Read every value below as a machine-learned estimate of what the stated method would give, not as a calculation or measurement. Some random noise has been added.

For reference, the estimated r2SCAN interfacial segregation energy for Nb at an interstitial site at the junction of Pt2Ge and Si(001) (remark: an idealized interface) is -2.74 eV.
Here the best-site segregation energy (interface minus semiconductor interior) for the O_i defect at the Si(111) face beneath a layer of PtGe (MnP type) (remark: an idealized interface) is given by estimated r2SCAN as -0.6 eV.
Checked the estimated HSE06 pair dissociation energy (energy needed to split the neutral pair into isolated neutral defects) for a single F interstitial and substitutional Ag on the Ge site on neighbouring sites in germanium and got 0.9 eV.
Entry for HfSn on Si(001) with the vanadium interstitial at the interface (remark: an idealized interface): estimated r2SCAN interfacial dopant segregation energy = -2.56 eV.
Using estimated r2SCAN, we find that the solute segregation energy (energy with the dopant at its preferred interface site less that with it in the semiconductor) for one Nb atom in an interstitial position located at the Ge(001)/Pt3Sn boundary (remark: an idealized interface) is -2.9 eV.
Estimated HSE06 neutral-pair binding energy for the Au interstitial with a substitutional W atom as its nearest neighbour in Si (Fd-3m): 3.2 eV.
For the interfacial work of separation for the Bi(0001)/NiSi2(110) (fluorite structure) interface with 2.29 ML of F (remark: not checked against measurements), the estimated r2SCAN value is 0.1 J/m².
The estimated HSE06 data give the neutral-interstitial binding energy for germanium containing W at an interstitial site attached to the CV complex as 5.0 eV.
[estimated HSE06] The interstitial binding energy (relative to the existing neutral cluster and a distant neutral interstitial, positive if bound) for the defect in germanium made by adding the Ag_i defect to a vacancy with three Sb on neighbouring lattice sites is 2.5 eV.
Method: estimated r2SCAN; property: interface segregation energy (referenced to the dopant inside the semiconductor, negative if the best interface site attracts it); structure: an interstitial Nb atom at the Ge(001) face beneath a layer of V3Si (remark: an idealized interface); value: about -3.09 eV.
Within estimated HSE06, the neutral binding energy (referenced to the two isolated neutral defects, positive if pairing is favoured) for a pair of adjacent defects in SiGe (F-43m) comprising substitutional Zn on the Ge site and one Na atom in place of a host Si atom comes to 1.65 eV.
[estimated r2SCAN] The interfacial dopant segregation energy for the LaSi2/Ge(001) interface with Li at an interstitial site (remark: an idealized interface) is -0.5 eV.
Within the estimated HSE06 approximation, the pair binding strength (energy by which the neutral pair lies below its separate neutral constituents) for a vacant lattice site in germanium after capturing a single Cu interstitial takes the value 2.8 eV.
